Compound, Method, Remark, Result
"interface of CdS with In0.875Ga0.125P, (110) orientation, at the in-plane lattice constant of InP", ML-HSE06 with spin–orbit coupling, this method failed a lab check, VBM of CdS relative to In0.875Ga0.125P -0.96 eV
"interface of Al0.5Ga0.5As0.875Sb0.125 with Zn0.4375Mg0.5625S0.9375Te0.0625, (110) orientation, at the in-plane lattice constant of ZnS0.75Se0.25", ML-HSE06 with spin–orbit coupling, this method failed a lab check, VBM of Al0.5Ga0.5As0.875Sb0.125 relative to Zn0.4375Mg0.5625S0.9375Te0.0625 1.83 eV
In0.8125Al0.1875As0.4375Sb0.5625/InSb on In0.75Al0.25Sb(001), ML-HSE06 with spin–orbit coupling, this method failed a lab check, VBM of In0.8125Al0.1875As0.4375Sb0.5625 relative to InSb -0.21 eV
"interface of GaAs0.8125P0.1875 with AlP, (001) orientation, at the in-plane lattice constant of InAs", ML-HSE06 with spin–orbit coupling, this method failed a lab check, VBM of GaAs0.8125P0.1875 relative to AlP 0.70 eV
"interface of GaSb with In0.4375Al0.1875Ga0.375As0.6875Sb0.3125, (001) orientation, at the in-plane lattice constant of InP", ML-HSE06 with spin–orbit coupling, this method failed a lab check, VBM of GaSb relative to In0.4375Al0.1875Ga0.375As0.6875Sb0.3125 0.57 eV
"interface of InP with Hg0.125Zn0.5Cd0.375Se, (001) orientation, at the in-plane lattice constant of GaAs", ML-HSE06 with spin–orbit coupling, this method failed a lab check, VBM of InP relative to Hg0.125Zn0.5Cd0.375Se 0.29 eV
"interface of Al0.5625Ga0.4375As0.9375Sb0.0625 with GaP, (001) orientation, at the in-plane lattice constant of InP", ML-HSE06 with spin–orbit coupling, this method failed a lab check, VBM of Al0.5625Ga0.4375As0.9375Sb0.0625 relative to GaP -0.04 eV
CdSe0.625Te0.375/MgS0.0625Se0.375Te0.5625 on CdSe0.75Te0.25(001), ML-HSE06 with spin–orbit coupling, this method failed a lab check, VBM of CdSe0.625Te0.375 relative to MgS0.0625Se0.375Te0.5625 0.51 eV
"interface of GaSb with Cd0.4375Mg0.5625S0.25Se0.75, (001) orientation, at the in-plane lattice constant of InP", ML-HSE06 with spin–orbit coupling, this method failed a lab check, VBM of GaSb relative to Cd0.4375Mg0.5625S0.25Se0.75 2.24 eV
"interface of Hg0.0625Zn0.75Cd0.1875Se with GaAs0.375P0.625, (110) orientation, at the in-plane lattice constant of In0.3125Al0.6875P", ML-HSE06 with spin–orbit coupling, this method failed a lab check, VBM of Hg0.0625Zn0.75Cd0.1875Se relative to GaAs0.375P0.625 -0.43 eV
"interface of In0.4375Al0.5625As with Al0.125Ga0.875As0.6875P0.3125, (110) orientation, at the in-plane lattice constant of CdS", ML-HSE06 with spin–orbit coupling, this method failed a lab check, VBM of In0.4375Al0.5625As relative to Al0.125Ga0.875As0.6875P0.3125 -0.29 eV
"interface of ZnO with In0.125Ga0.875N, (0001) orientation, at the in-plane lattice constant of Cd0.0625Zn0.9375O", ML-HSE06 with spin–orbit coupling, this method failed a lab check, VBM of ZnO relative to In0.125Ga0.875N -0.07 eV
"interface of In0.8125Ga0.1875As with Al0.875Ga0.125As0.0625Sb0.9375, (110) orientation, at the in-plane lattice constant of GaSb", ML-HSE06 with spin–orbit coupling, this method failed a lab check, VBM of In0.8125Ga0.1875As relative to Al0.875Ga0.125As0.0625Sb0.9375 -0.18 eV
"interface of In0.1875Ga0.8125As with GaAs, (001) orientation, at the in-plane lattice constant of In0.3125Ga0.6875P", ML-HSE06 with spin–orbit coupling, this method failed a lab check, VBM of In0.1875Ga0.8125As relative to GaAs 0.09 eV
"interface of Hg0.5Cd0.5Se with AlSb, (001) orientation, at the in-plane lattice constant of GaSb", ML-HSE06 with spin–orbit coupling, this method failed a lab check, VBM of Hg0.5Cd0.5Se relative to AlSb -0.70 eV
In0.25Ga0.75As0.1875Sb0.8125/AlAs on GaSb(001), ML-HSE06 with spin–orbit coupling, this method failed a lab check, VBM of In0.25Ga0.75As0.1875Sb0.8125 relative to AlAs 0.78 eV
"interface of Zn0.875Cd0.125Se with AlAs0.875P0.125, (001) orientation, at the in-plane lattice constant of GaAs", ML-HSE06 with spin–orbit coupling, this method failed a lab check, VBM of Zn0.875Cd0.125Se relative to AlAs0.875P0.125 -0.35 eV
"interface of In0.125Al0.875As0.625Sb0.375 with In0.5Al0.5As, (110) orientation, at the in-plane lattice constant of InP", ML-HSE06 with spin–orbit coupling, this method failed a lab check, VBM of In0.125Al0.875As0.625Sb0.375 relative to In0.5Al0.5As 0.26 eV
"interface of In0.25Al0.75Sb with In0.6875Ga0.3125Sb, (001) orientation, at the in-plane lattice constant of In0.625Al0.375Sb", ML-HSE06 with spin–orbit coupling, this method failed a lab check, VBM of In0.25Al0.75Sb relative to In0.6875Ga0.3125Sb -0.26 eV
"interface of In0.9375Ga0.0625As with Al0.875Ga0.125Sb, (110) orientation, at the in-plane lattice constant of GaSb", ML-HSE06 with spin–orbit coupling, this method failed a lab check, VBM of In0.9375Ga0.0625As relative to Al0.875Ga0.125Sb -0.27 eV
"interface of AlAs0.5625Sb0.4375 with AlAs0.5625P0.4375, (001) orientation, at the in-plane lattice constant of GaAs", ML-HSE06 with spin–orbit coupling, this method failed a lab check, VBM of AlAs0.5625Sb0.4375 relative to AlAs0.5625P0.4375 0.92 eV
In0.3125Ga0.6875N/In0.25Al0.5625Ga0.1875N on ZnO(0001), ML-HSE06 with spin–orbit coupling, this method failed a lab check, VBM of In0.3125Ga0.6875N relative to In0.25Al0.5625Ga0.1875N 0.41 eV
"interface of Ge with Al0.375Ga0.625As, (001) orientation, at the in-plane lattice constant of GaAs", ML-HSE06 with spin–orbit coupling, this method failed a lab check, VBM of Ge relative to Al0.375Ga0.625As 0.81 eV
"interface of In0.4375Ga0.5625As with Hg0.0625Mg0.9375S, (001) orientation, at the in-plane lattice constant of GaAs", ML-HSE06 with spin–orbit coupling, this method failed a lab check, VBM of In0.4375Ga0.5625As relative to Hg0.0625Mg0.9375S 2.35 eV